Machine-learning estimates, not calculations

Crystal, Space group, Case, Theory, Remark, Result
2H-aluminum nitride, -, vanadium interstitial neighboring Hf replacing Al, surrogate HSE, shallow levels aren't counted, transition level above valence band (+2/+1) 3.32 eV
monoclinic ordered Hf0.5Zr0.5O2, #7, "H–In defect pair (H_{i}–In_{Zr}), ordered alloy", surrogate HSE, shallow levels aren't counted, transition level above valence band (+1/0) 0.46 eV
4H-SiC, P63mc, Mg on Si's site next to interstitial N, surrogate HSE, shallow levels aren't counted, transition level above valence band (0/-1) 1.27 eV
cassiterite (tin dioxide), -, Cu–In defect pair (Cu_{i}–In_{Sn}), ML-predicted HSE, shallow levels aren't counted, transition level above valence band (+2/+1) 0.5 eV
m-hafnium oxide, -, La–In defect pair (LaHf–InHf), ML-estimated HSE, shallow levels aren't counted, transition level above valence band (0/-2) 1.31 eV
wurtzite zinc oxide, -, Cl–Ta defect pair (Cl_{i}–Ta_{Zn}), estimated HSE, shallow levels aren't counted, transition level above valence band (+3/+2) 1.53 eV
quartz (silica), #154, Se–Ca defect pair (SeO–CaSi), surrogate HSE, shallow levels aren't counted, transition level above valence band (+2/+1) 1.57 eV
zinc-blende gallium phosphide, #216, Fe–Cl defect pair (Fe_{i}–Cl_{P}), ML-predicted HSE, shallow levels aren't counted, transition level above valence band (+2/+1) 1.27 eV
α-quartz germanium dioxide, -, Sc–P defect pair (ScGe–PGe), ML-estimated HSE, shallow levels aren't counted, transition level above valence band (+2/+1) 0.31 eV
zinc-blende ZnSe, F-43m, C on Se's site next to Si on Se's site, ML-estimated HSE, shallow levels aren't counted, transition level above valence band (0/-1) 1.14 eV
2H-MoS2, P63/mmc, Be on Mo's site next to C on S's site, ML-HSE, shallow levels aren't counted, transition level above valence band (0/-1) 0.72 eV
zinc-blende gallium arsenide, #216, vacancy–As defect pair (VAs–AsGa), surrogate HSE, shallow levels aren't counted, transition level above valence band (0/-1) 0.93 eV
diamond cubic silicon, #227, Ni–H defect pair (Ni_{i}–H_{i}), estimated HSE, shallow levels aren't counted, transition level above valence band (+1/-1) 0.63 eV
InGaZnO4, P2/m, "Be on In's site next to Ta on Zn's site, an ordered alloy", estimated HSE, shallow levels aren't counted, transition level above valence band (+2/+1) 2.73 eV
cubic Y2O3, Ia-3, Cu on Y's site next to W on Y's site, estimated HSE, shallow levels aren't counted, transition level above valence band (+1/0) 2.76 eV
alpha-alumina, -, Nb–In defect pair (NbAl–InAl), ML-HSE, shallow levels aren't counted, transition level above valence band (+2/+1) 3.73 eV
orthorhombic disilicon dinitride oxide, #36, Co–Cl defect pair (Co_{i}–Cl_{N}), surrogate HSE, shallow levels aren't counted, transition level above valence band (-1/-3) 6.42 eV
monoclinic gallium oxide, -, N–Be defect pair (N_{i}–Be_{Ga}), ML-HSE, shallow levels aren't counted, transition level above valence band (+3/+2) 0.36 eV
beta-silicon nitride, -, vanadium interstitial neighboring a Si-on-N antisite, surrogate HSE, shallow levels aren't counted, transition level above valence band (+1/0) 3.05 eV
zinc-blende CdTe, F-43m, C on Te's site next to Se on Te's site, surrogate HSE, shallow levels aren't counted, transition level above valence band (0/-2) 0.51 eV
2H-WSe2, P63/mmc, Ge on W's site next to P on Se's site, surrogate HSE, shallow levels aren't counted, transition level above valence band (0/-1) 0.22 eV
tetragonal SrTiO3, I4/mcm, B on Sr's site next to Zn on Sr's site, ML-HSE, shallow levels aren't counted, transition level above valence band (+1/-1) 3.16 eV
ceria (CeO2), -, Cr–Hf defect pair (Cr_{i}–Hf_{Ce}), estimated HSE, shallow levels aren't counted, transition level above valence band (+2/+1) 2.56 eV
rhombohedral lanthanum aluminate, -, Mo–Ge defect pair (MoAl–GeLa), ML-predicted HSE, shallow levels aren't counted, transition level above valence band (+2/0) 3.32 eV
wurtzite gallium nitride, #186, Zn–Cd defect pair (ZnGa–CdGa), surrogate HSE, shallow levels aren't counted, transition level above valence band (+1/0) 0.08 eV
cubic carbon, #227, Ru–Cr defect pair (RuC–CrC), ML-estimated HSE, shallow levels aren't counted, transition level above valence band (+2/+1) 1.62 eV